Properties predicted by machine learning (not calculations):

ML-r²SCAN+rVV10 predicts that the 1L-Sb2Te3/NiAl(110) interface has a unrelaxed work of separation of 1.0 J/m².
ML-r²SCAN+rVV10 predicts that the 1L-α-In2Se3 (tetrahedral In down)/Ti3C2Cl2 interface has a unrelaxed work of separation of 0.2 J/m².
ML-r²SCAN+rVV10 predicts that the 1L-PtTe2/1T-TaSe2 interface has a unrelaxed work of separation of 0.3 J/m².
ML-r²SCAN+rVV10 gives monolayer ZrS3 on Nb2CS2 a unrelaxed work of separation of 0.3 J/m².
ML-r²SCAN+rVV10 predicts that monolayer MoSSe (Se side down) on RhTe2 has a unrelaxed work of separation of 0.3 J/m².
ML-r²SCAN+rVV10 predicts that the 1L-Bi2Te3/Td-WTe2 interface has a unrelaxed work of separation of 0.2 J/m².
ML-r²SCAN+rVV10 gives the 1L-ZrSe3/Pb(100) interface a unrelaxed work of separation of 0.7 J/m².
ML-r²SCAN+rVV10 gives monolayer WSi2N4 on ZrSiSe a unrelaxed work of separation of 0.3 J/m².
ML-r²SCAN+rVV10 gives the 1L-TiS3/Fe(110) interface a unrelaxed work of separation of 3.7 J/m².
ML-r²SCAN+rVV10 gives the 1L-SnSe2/Cu(100) interface a unrelaxed work of separation of 3.1 J/m².
ML-r²SCAN+rVV10 predicts that the 1L-PdS2/VSe2 interface has a unrelaxed work of separation of 0.3 J/m².
ML-r²SCAN+rVV10 predicts that monolayer ZrS3 on Cu(110) has a unrelaxed work of separation of 2.0 J/m².
ML-r²SCAN+rVV10 predicts that the 1L-GaS/1T-TaSe2 interface has a unrelaxed work of separation of 0.3 J/m².
ML-r²SCAN+rVV10 predicts that the 1L-arsenene/Ru(0001) interface has a unrelaxed work of separation of 2.0 J/m².
ML-r²SCAN+rVV10 predicts that the 1L-BiOI/Sn(100) interface has a unrelaxed work of separation of 0.3 J/m².
ML-r²SCAN+rVV10 gives the 1L-Sb2Te3/Cd(0001) interface a unrelaxed work of separation of 0.5 J/m².
ML-r²SCAN+rVV10 predicts that monolayer MoSSe (Se side down) on NbS2 has a unrelaxed work of separation of 0.4 J/m².
ML-r²SCAN+rVV10 predicts that the 1L-arsenene/Au(110) interface has a unrelaxed work of separation of 1.0 J/m².
ML-r²SCAN+rVV10 predicts that the 1L-PtTe2/Au(100) interface has a unrelaxed work of separation of 1.1 J/m².
ML-r²SCAN+rVV10 gives monolayer Bi2Se3 on HfN(100) a unrelaxed work of separation of 2.2 J/m².
ML-r²SCAN+rVV10 predicts that the 1L-ZrSe2/Ag(110) interface has a unrelaxed work of separation of 0.9 J/m².
ML-r²SCAN+rVV10 predicts that monolayer SnS2 on Au(110) has a unrelaxed work of separation of 0.8 J/m².
ML-r²SCAN+rVV10 gives monolayer ZrSe2 on Cu3Au(111) a unrelaxed work of separation of 0.9 J/m².
ML-r²SCAN+rVV10 gives the 1L-SnSe2/In(001) interface a unrelaxed work of separation of 1.3 J/m².